Surrogate-model predictions

Within estimated r2SCAN+rVV10, KAs(001) on a ThOTe(001) substrate is found to have a work of separation of 0.4 J/m².
Within estimated r2SCAN+rVV10, K(110) on a CaH₂(001) substrate (remark: this method failed a lab check: work of separation) is found to have a work of separation of 0.4 J/m².
CuAlS₂(110) on an InAs(110) substrate was studied in estimated r2SCAN+rVV10, where its work of separation equals 0.5 J/m².
MgAu(110) on a Ca₃AsN(100) substrate was studied in estimated r2SCAN+rVV10 (remark: this method failed a lab check: work of separation), where its work of separation equals 1 J/m².
Within estimated r2SCAN+rVV10, CoAl(110) on top of O-ended PtCoO₂(0001) (remark: this method has passed no lab check, and failed one on pairs that react) is found to have a work of separation of 3.7 J/m².
IrO₂(100) on a K₂O(111) substrate was studied in estimated r2SCAN+rVV10 (remark: this method failed a lab check: work of separation), where its work of separation equals 1.1 J/m².
Within estimated r2SCAN+rVV10, LiOH(001) on a BaSe(100) substrate is found to have a work of separation of 0.4 J/m².
Within estimated r2SCAN+rVV10, LaZn₅(10-10) on a Ti₂AlN(0001) substrate is found to have a work of separation of 3.6 J/m².
Within estimated r2SCAN+rVV10, hexagonal GaN(11-20) on a Cu₃NbS₄(110) substrate is found to have a work of separation of 0.9 J/m².
Tm(0001) on a CuAlS₂(110) substrate was studied in estimated r2SCAN+rVV10 (remark: this method failed a lab check: work of separation), where its work of separation equals 2.3 J/m².
Within estimated r2SCAN+rVV10, P-3m1 Ta2C(10-10) on Pm-3m CsBr(110) (remark: this method failed a lab check: work of separation) is found to have a work of separation of 0.8 J/m².
Within estimated r2SCAN+rVV10, Ta(100) on a ZrSi₂(001) substrate is found to have a work of separation of 3.9 J/m².
Pm-3m VIr3(100) on F-43m HfPdSn(100) was studied in estimated r2SCAN+rVV10 (remark: this method failed a lab check: work of separation), where its work of separation equals 4.3 J/m².
SiTe₂(10-10) on a ZrCl₂(0001) substrate was studied in estimated r2SCAN+rVV10 (remark: this method failed a lab check: work of separation), where its work of separation equals 0.2 J/m².
Within estimated r2SCAN+rVV10, Ti₃AlC₂(0001) on a BeO(0001)A substrate (remark: this method failed a lab check: work of separation) is found to have a work of separation of 3.1 J/m².
Within estimated r2SCAN+rVV10, Cd(0001) on top of SrF₂(111) (remark: this method failed a lab check: a work of adhesion's change between two substrates) is found to have a work of separation of 0.3 J/m².